# Values estimated by a neural network for possibly hypothetical materials

When SiPd₉Al₂ [P4/mmm] is calculated with ML-r²SCAN, the reflectance (550 nm) is 64.9 %.